Estimates, from a fitted model

Columns: ML-estimated bulk modulus B [GPa]; ML-estimated formation enthalpy [eV/atom]; ML-estimated Young's modulus [GPa]; ML-estimated T_m [K]
La0.8448Nd0.1152MnO3 (Pnma): 133 -3.0 170 2000
NaYZnMoO$_6$: 101 -2.5 119 1400
HfTi$_2$: 103 -0.03 116 1900
AgBi3F4Se3: 54 -1.3 54 940
MgTiF$_6$: 41.0 -3.7 99 1200
Mn$_{0.94}$Cu$_{0.06}$Si$_2$: 154 -0.26 277 1500
Au0.19Pd0.81Te2: 63 -0.27 72 980
triclinic Pr$_6$OsBr$_{10}$ (P$\bar{1}$): 22.6 -1.8 27.9 1200
Li$_6$ZrCuF$_{12}$: 56 -3.2 81 960
CsSb$_3$F$_{10}$: 18.9 -2.5 27.8 630
HfNb$_2$: 140 -0.05 75 2100
Zn$_{0.86}$Fe$_{0.14}$O: 143 -1.8 115 1900
Nd$_3$Mg$_2$AsN$_6$: 124 -1.2 171 1700
LiAg3(GaSe3)2 (C2/m): 44.8 -0.55 41.5 1000
Yb$_3$Ga: 29.9 -0.37 41.0 1000
cobalt erbium iron oxide Co3ErFe4O12: 210 -1.9 230 1700
CoAsO$_4$: 61 -1.3 103 1100
BaGeRh: 34.0 -0.73 52 1400
B22Ru: 232 -0.11 429 2000
VAgSb: 79 -0.06 81 1200
K$_2$Cr$_{10}$Sb$_3$O$_{22}$: 146 -2.2 167 1900
N$_2$Mo: 333 -0.25 459 1900
CrFO: 126 -2.7 181 1800
Ba$_{2.29}$Sr$_{0.71}$MoNbO$_{8.5}$: 73 -3.0 107 1700
Ba$_2$O: 15.9 -1.9 15.7 1200
Nb2Co4S9: 49.9 -0.8 82 1300
NaVSi$_{1.8}$C$_{0.2}$O$_6$: 109 -2.8 152 1600
Ti$_2$Hf$_3$: 102 -0.03 121 1900
SmGaO$_3$: 185 -3.1 232 2000
monoclinic Si$_{0.99}$Ge$_{0.01}$S$_3$ (P2$_1$/m): 13.5 -0.62 22.2 680
Ni$_3$V$_2$H$_{16}$O$_{16}$: 52 -1.3 77 710
K4Na3Co2Cl11: 20.7 -1.8 24.0 740